Estimated by a model fitted to DFT

When an extra, interstitial H atom beside S at a C site in 3C-SiC is calculated with ML-HSE06, the binding energy associated with S_C(+2) + H_i(-1) → S_C–H_i(+1) is 1.44 eV. We ran ML-estimated HSE06 on Al on Hf's site next to Zn on Hf's site in HfZrO4 [Pc] (an ordered alloy) and found that its binding energy (positive if they attract) (Al_Hf(0) + Zn_Hf(-1) → Al_Hf–Zn_Hf(-1)) is 1.25 eV. When substitutional Zn on the Ga sublattice beside a Cl_As substitution in zinc-blende GaAs is calculated with surrogate HSE06, the binding energy evaluated at the conduction band's bottom is 0.47 eV. We ran surrogate HSE06 on interstitial Fe beside Te in place of one Si atom in silicon and found that its binding energy for Te_Si(+1) + Fe_i(0) → Te_Si–Fe_i(+1) is 0.31 eV. We ran ML-HSE06 on a F interstitial beside Ag substituting for Zn in wurtzite ZnO [P63mc] and found that its binding energy (positive if they attract) (Ag_Zn(0) + F_i(0) → Ag_Zn–F_i(0)) is 0.75 eV. We ran ML-estimated HSE06 on one Cl atom in an interstitial position directly beside the H_i defect in litharge-type SnO and found that its stabilization energy of the pair in Cl_i(-1) + H_i(+1) → Cl_i–H_i(0) is 0.79 eV. When the nearest-neighbour configuration of Mo at a site normally held by Hf and Al occupying one Hf site in monoclinic HfO2 [P21/c] is calculated with ML-HSE06, the defect-pair binding energy for Al_Hf(-1) + Mo_Hf(-1) → Al_Hf–Mo_Hf(-2) is -0.11 eV. When the K interstitial in the first coordination shell of a single Ca atom replacing La in hexagonal La2O3 is calculated with ML-predicted HSE06, the binding energy (positive if they attract) (between neutral defects) is 5.04 eV.